an ML model of the study of a defect (r²SCAN+rVV10, against HSE06's band edges) gives the S self-interstitial in orthorhombic PbS [Cmcm, No. 63] (remark: further charges may be stable) a mid-gap defect formation energy in the most favourable chemical-potential limit of 1.2 eV.
ML-r²SCAN with HSE06 band edges predicts that Cd-site Cu in monteponite (CdO) (at the chemical potential limit most favorable to the defect) (remark: further charges may be stable) has a formation energy (E_F = E_g/2) of 0.2 eV.
ML-r²SCAN+rVV10 with HSE06 band edges predicts that Mo vacancy in Cu4Mo2Pb2S13 [I4/m] (in the growth that favours it most) (remark: further charges may be stable) has a formation energy (E_F = E_g/2) of 1.7 eV.
ML-r²SCAN+rVV10 with HSE06 band edges gives N on Te's site in CaAcAgTe3 [P21/m] (in the growth that favours it most) (remark: further charges may be stable) a formation energy (E_F = E_g/2) of 2.8 eV.
ML-r²SCAN with HSE06 band edges gives a Ga vacancy in orthorhombic Ga₃LaN₄ [Pmn2₁, No. 31] (at the chemical potential limit most favorable to the defect) (remark: further charges may be stable) a formation energy (E_F = E_g/2) of 5.1 eV.
an ML model of the study of a defect (r²SCAN, against HSE06's band edges) predicts that Sc-site Zr in monoclinic YSc₃O₆ [P2₁/m, No. 11] (remark: further charges may be stable) has a mid-gap defect formation energy in the most favourable chemical-potential limit of -1.9 eV.
ML-r²SCAN with HSE06 band edges predicts that the O self-interstitial in triclinic BaCaSeSO₈ [P1̄, No. 2] (at the chemical potential limit most favorable to the defect) (remark: further charges may be stable) has a formation energy (E_F = E_g/2) of 2.6 eV.
an ML model of the study of a defect (r²SCAN, against HSE06's band edges, with one trapped carrier's self-interaction removed) predicts that Se-site Cl in hexagonal ordered BeSe₀.₇₅S₀.₂₅ [P6₃mc, No. 186] (remark: further charges may be stable) has a mid-gap defect formation energy in the most favourable chemical-potential limit of 0.7 eV.
ML-r²SCAN with HSE06 band edges predicts that Zn-site Dy in triclinic ZnTaO₃F [P1̄, No. 2] (at the chemical potential limit most favorable to the defect) (remark: further charges may be stable) has a formation energy (E_F = E_g/2) of 0.3 eV.
ML-r²SCAN with HSE06 band edges gives Cl on O's site in SrTa2O6 [Pbam] (in the growth that favours it most) (remark: further charges may be stable) a formation energy (E_F = E_g/2) of 0.6 eV.
ML-r²SCAN+rVV10 with HSE06 band edges predicts that a H interstitial defect in monoclinic Sb₄(P₂Se₆)₃ [P2₁/c, No. 14] (at the chemical potential limit most favorable to the defect) (remark: further charges may be stable) has a formation energy (E_F = E_g/2) of 1.2 eV.
ML-r²SCAN with HSE06 band edges gives Ge-site Fe in BaSi2-type BaGe₂ (at the chemical potential limit most favorable to the defect) (remark: further charges may be stable) a formation energy (E_F = E_g/2) of 1.6 eV.
an ML model of the study of a defect (r²SCAN, against HSE06's band edges) gives Al-site Ca in B1 AlN (remark: further charges may be stable) a mid-gap defect formation energy in the most favourable chemical-potential limit of 1.9 eV.
ML-r²SCAN with HSE06 band edges gives F on Se's site in SrCuScSe2S [Cmcm] (in the growth that favours it most) (remark: further charges may be stable) a formation energy (E_F = E_g/2) of 1.5 eV.
ML-r²SCAN with HSE06 band edges predicts that S on N's site in BaZrN2 [P4/nmm] (in the growth that favours it most) (remark: further charges may be stable) has a formation energy (E_F = E_g/2) of 0.9 eV.
ML-r²SCAN with HSE06 band edges predicts that a H interstitial defect in hexagonal ZnS [P6₃mc, No. 186] (at the chemical potential limit most favorable to the defect) (remark: further charges may be stable) has a formation energy (E_F = E_g/2) of 2.2 eV.
an ML model of the study of a defect (r²SCAN, against HSE06's band edges) gives interstitial H in Zn2C [Fm-3m] (remark: further charges may be stable) a mid-gap defect formation energy in the most favourable chemical-potential limit of 0.9 eV.
ML-r²SCAN with HSE06 band edges gives interstitial V in KMgVO4 [R-3] (in the growth that favours it most) (remark: further charges may be stable) a formation energy (E_F = E_g/2) of 1.6 eV.
ML-r²SCAN with HSE06 band edges gives H on O's site in MgZn2O3 [R3m] (in the growth that favours it most) (remark: further charges may be stable) a formation energy (E_F = E_g/2) of 0.6 eV.
an ML model of the study of a defect (r²SCAN+rVV10, against HSE06's band edges) gives a Na interstitial defect in monoclinic CsGaTeS [Cc, No. 9] (remark: further charges may be stable) a mid-gap defect formation energy in the most favourable chemical-potential limit of 0.9 eV.
an ML model of the study of a defect (r²SCAN, against HSE06's band edges) gives Ge-site Al in α-Ge₃N₄ (remark: further charges may be stable) a mid-gap defect formation energy in the most favourable chemical-potential limit of 0.6 eV.
an ML model of the study of a defect (r²SCAN+rVV10, against HSE06's band edges) gives Te-site S in tetragonal Al₂SnTe [I4̄2d, No. 122] (remark: further charges may be stable) a mid-gap defect formation energy in the most favourable chemical-potential limit of 1.2 eV.
ML-r²SCAN with HSE06 band edges gives interstitial Sc in Sc2O3 [Pbcn] (in the growth that favours it most) (remark: further charges may be stable) a formation energy (E_F = E_g/2) of -0.5 eV.
ML-r²SCAN with HSE06 band edges gives interstitial H in GaAl3O6 [R-3] (in the growth that favours it most) (remark: further charges may be stable) a formation energy (E_F = E_g/2) of 1.7 eV.